Approximate values: calculated results with some random noise added.

In the approximate r2SCAN meta-GGA description of Se_Sb at the InAs/GaSb(001) interface (1.33·10¹⁴ at./cm²), the solute energy measured from the principal interface site (substitutional for Sb, third GaSb atomic plane) is about 0.19 eV.
Here the energy of the interstitial configuration in the interior of silicon, measured from the primary interface site for Li_i at the Si0.75Ge0.25/Si(001) heterointerface (1.69·10¹⁴ at./cm²) (remark: the alloy is an ordered stand-in) is given by approximate r2SCAN meta-GGA as 0.02 eV.
The entry for As_N at the Al0.25Ga0.75N/GaN(0001) interface (2.85·10¹⁴ at./cm²) records the approximate HSE06 hybrid DFT energy for N-site substitution in the GaN interior with respect to the main interfacial site as about 0.1 eV.
Turning to Al- or In-site Si at the In0.5Al0.5As-on-InP(001) interface (1.43·10¹⁴ at./cm²), the approximate HSE06 hybrid DFT energy on the In site in the first atomic layer of InP relative to the main interface site amounts to 0.12 eV.
What does approximate r2SCAN meta-GGA give for the energy for Ge-site substitution in the Si0.75Ge0.25 interior with respect to the main interfacial site of substitutional Se on Ge or Si sites at the Si/Si0.75Ge0.25(001) heterointerface (1.66·10¹⁴ at./cm²) (remark: the alloy is an ordered stand-in)? 0.03 eV.
For reference, the approximate r2SCAN meta-GGA energy for Ga-site substitution in the GaN interior with respect to the main interfacial site for Al- or Ga-site Zn at the AlN-on-GaN(0001) interface (2.85·10¹⁴ at./cm²) is 0.04 eV.
Modelling P in place of Ge or Si at the interface of Si0.5Ge0.5 on Si(111) (1.95×10¹⁴ per cm²) (remark: the alloy is an ordered stand-in) with approximate r2SCAN meta-GGA, one finds that the energy for Ge-site substitution in the Si0.5Ge0.5 interior with respect to the main interfacial site is about 0.09 eV.
Modelling Ga- or In-site Be at the In0.5Ga0.5P-on-GaAs(001) interface (1.56·10¹⁴ at./cm²) with approximate r2SCAN meta-GGA, one finds that the energy on the Ga site in the first atomic layer of In0.5Ga0.5P relative to the main interface site is about 0.0 eV.
If approximate r2SCAN meta-GGA is used for O_i at the Si0.5Ge0.5/Ge(001) heterointerface (1.55·10¹⁴ at./cm²) (remark: the alloy is an ordered stand-in), the resulting ΔE (interface interstitial minus main interface site) is -0.06 eV.
Based on approximate r2SCAN meta-GGA, the ΔE (interface interstitial minus main interface site) for Cu_i at the Si0.75Ge0.25/Si(110) heterointerface (1.19·10¹⁴ at./cm²) (remark: the alloy is an ordered stand-in) is estimated at about 0.06 eV.
What does approximate r2SCAN meta-GGA give for the energy on the As site in the first atomic layer of In0.5Al0.5As relative to the main interface site of As- or P-site S at the In0.5Al0.5As-on-InP(001) interface (1.43·10¹⁴ at./cm²)? 0.0 eV.
Density functional theory with approximate r2SCAN meta-GGA puts the ΔE (interface interstitial minus main interface site) for H_i at the GaAs/Ge(110) heterointerface (1.46·10¹⁴ at./cm²) (remark: another sort of site lies lower) at -0.02 eV.
Our approximate r2SCAN meta-GGA estimate of the energy for Ge-site substitution in the Si0.75Ge0.25 interior with respect to the main interfacial site for substitutional Sb on Ge or Si sites at the Si/Si0.75Ge0.25(001) heterointerface (1.66·10¹⁴ at./cm²) (remark: the alloy is an ordered stand-in) is -0.03 eV.
According to approximate r2SCAN meta-GGA, the impurity energy on the In sublattice in the fourth atomic plane of In0.5Ga0.5P, referenced to the principal interfacial site for Be substituting for Al, Ga or In at the In0.5Al0.5P/In0.5Ga0.5P(001) interface (1.55·10¹⁴ at./cm²) equals 0.1 eV.
Using approximate r2SCAN meta-GGA, we find that the solute energy measured from the principal interface site (substitutional for Ga, third GaN atomic plane) for Al- or Ga-site Ge at the Al0.25Ga0.75N-on-GaN(0001) interface (2.85·10¹⁴ at./cm²) is about 0.0 eV.
The predicted energy of the interstitial configuration in the interior of silicon, measured from the primary interface site for Cu_i at the GaP/Si(001) heterointerface (1.69·10¹⁴ at./cm²), using approximate r2SCAN meta-GGA, is about 0.0 eV.
The energy for Ga-site substitution in the GaAs interior with respect to the main interfacial site that approximate r2SCAN meta-GGA assigns to Cd in place of Ga or In at the interface of In0.5Ga0.5P on GaAs(001) (1.56×10¹⁴ per cm²) is 0.1 eV.
For the ΔE (substituting for Si in Si atomic layer 3, relative to the main interface site) for Ga replacing Ge or Si at the interface between Ge and the Si(001) substrate (1.69·10¹⁴ at./cm²), the approximate r2SCAN meta-GGA value is 0.4 eV.
